Properties predicted by machine learning for possibly hypothetical materials:

Fe4Pd4Pt in I4/mmm, point defect V_Pt⁰, Pt-rich limit by ML-r²SCAN -> formation energy E_f 2.1 eV
Sc4Rh7Ge6 in Im-3m, neutral Rh vacancy, Rh-rich by ML-r²SCAN -> formation energy E_f 2.3 eV
B3Ta4 in I-43d, point defect V_Ta⁰, Ta-rich limit by ML-r²SCAN -> formation energy E_f 3.1 eV
MnPS3 in Cmcm, point defect V_Mn⁰, Mn-rich limit by ML-r2SCAN+rVV10 -> formation energy E_f 3.2 eV
orthorhombic InO4V, point defect Vac_In⁰, In-rich limit by ML-r²SCAN -> formation energy E_f 10.0 eV
GaScV in Pnma, point defect Vac_Ga⁰, Ga-rich limit by ML-r²SCAN -> formation energy E_f 3.0 eV
Cd2O4Sn in Pbam, point defect V_O⁰, O-rich limit by ML-r²SCAN -> formation energy E_f 3.5 eV
RbPbIBr2 in P4/mbm, neutral Pb vacancy, Pb-rich by ML-r2SCAN+rVV10 -> formation energy E_f 3.3 eV